Machine-learning estimates, not calculations

When cubic ZrRu(110) with a hexagonal Ru(0001) overlayer is calculated with ML-predicted r2SCAN+rVV10, the work of separation is 4.7 J/m².
When cubic InP(110) with a cubic FeRh(110) overlayer is calculated with ML-predicted r2SCAN+rVV10 (remark: this method failed a lab check: work of separation), the work of separation is 2.08 J/m².
We ran ML-predicted r2SCAN+rVV10 on tetragonal CoPt(001) with a rhombohedral Pd20Te7(01-12) overlayer and found that its work of separation is 3.2 J/m².
When rhombohedral NaErS2(0001) with a cubic CaS(100) overlayer is calculated with ML-predicted r2SCAN+rVV10, the work of separation is 0.34 J/m².
We ran ML-predicted r2SCAN+rVV10 on hexagonal Ru(0001) with an α-Ta(111) overlayer and found that its work of separation is 5.07 J/m².
When half-Heusler TaRuSb(110) with a monoclinic InNbO4(110) overlayer is calculated with ML-predicted r2SCAN+rVV10, the work of separation is 1.7 J/m².
We ran ML-predicted r2SCAN+rVV10 on Chevrel-phase Mo3Te4(11-20) with a hexagonal Ru(0001) overlayer and found that its work of separation is 2.37 J/m².
When Fddd TiSi2(111) on P63/mmc Re(0001) is calculated with ML-predicted r2SCAN+rVV10, the work of separation is 4.11 J/m².